Machine-learning estimates, not calculations

## cubic Sc2O3 [Ia-3], F on O's site next to Sn on Sc's site
ML-DFT-HSE06 results
remark: shallow levels aren't counted
transition level ε(0/2-) measured from the VBM: 5.32 eV

## orthorhombic yttrium fluoride [Pnma], diffusion of interstitial cadmium, doubly positive
estimated DFT-r2SCAN results
migration barrier: 1.44 eV

## 3C-silicon carbide [F$\bar{4}$3m], germanium–potassium defect pair (Ge$_\text{Si}$–K$_\text{i}$)
ML-predicted DFT-HSE06 results
binding energy E$_b$ (positive means attraction) for (Ge$_\text{Si}$-K$_\text{i}$)$^{1+}$ formed from Ge$_\text{Si}^{0}$ + K$_\text{i}^{1+}$: 0.06 eV

## diamond cubic Si [Fd-3m], Pd on Si's site next to interstitial K
ML-estimated DFT-HSE06 results
remark: shallow levels aren't counted
transition level ε(0/1-) measured from the VBM: 0.99 eV